# Output of a DFT surrogate for possibly hypothetical materials (not calculations)

Compound  Theory  Remark  Threshold shift [V]
a-SiO2/a-HfO2 interface with NdO_x interlayer  ML-r2SCAN  a learned potential made the glass; this method failed a lab check; the HfO2 is largely crystalline  -0.574
amorphous SiO2–HfO2 dielectric stack incorporating a layer of Sc–Lu–O with cation fractions of 75% Sc and 25% Lu  ML-r2SCAN  a learned potential made the glass; this method failed a lab check; the HfO2 is largely crystalline  -0.145
amorphous SiO2/HfO2 with an oxide layer of 75% Ga and 25% Sn  ML-r2SCAN  a learned potential made the glass; this method failed a lab check; the HfO2 is largely crystalline  0.082
amorphous SiO2–HfO2 dielectric stack incorporating a layer of Na–Sn–O with cation fractions of 75% Na and 25% Sn  ML-r2SCAN  a learned potential made the glass; this method failed a lab check; the HfO2 is largely crystalline  -1.262
amorphous SiO2–HfO2 dielectric stack incorporating a layer of Gd–Ga–O with cation fractions of 75% Gd and 25% Ga  ML-r2SCAN  a learned potential made the glass; this method failed a lab check; the HfO2 is largely crystalline  -0.345
amorphous SiO2–HfO2 dielectric stack incorporating a layer of Ca–Ga–O with cation fractions of 75% Ca and 25% Ga  ML-r2SCAN  a learned potential made the glass; this method failed a lab check; the HfO2 is largely crystalline  -0.661
amorphous SiO2–HfO2 dielectric stack incorporating a layer of V–Ga–O with cation fractions of 75% V and 25% Ga  ML-r2SCAN  a learned potential made the glass; this method failed a lab check; the HfO2 is largely crystalline  -0.105
amorphous SiO2–HfO2 dielectric stack incorporating a layer of Al–Gd–O with cation fractions of 50% Al and 50% Gd  ML-r2SCAN  a learned potential made the glass; this method failed a lab check; the HfO2 is largely crystalline  -0.207
amorphous SiO2–HfO2 dielectric stack incorporating a layer of Sr–Ta–O with cation fractions of 50% Sr and 50% Ta  ML-r2SCAN  a learned potential made the glass; this method failed a lab check; the HfO2 is largely crystalline  -0.639
amorphous SiO2/HfO2 with an oxide layer of 75% Zr and 25% U  ML-r2SCAN  a learned potential made the glass; this method failed a lab check; the HfO2 is largely crystalline  -0.145
amorphous SiO2/HfO2 with an oxide layer of 50% Ga and 50% Gd  ML-r2SCAN  a learned potential made the glass; this method failed a lab check; the HfO2 is largely crystalline  -0.207
amorphous SiO2/HfO2 with an oxide layer of 75% V and 25% Tc  ML-r2SCAN  a learned potential made the glass; this method failed a lab check; the HfO2 is largely crystalline  -0.234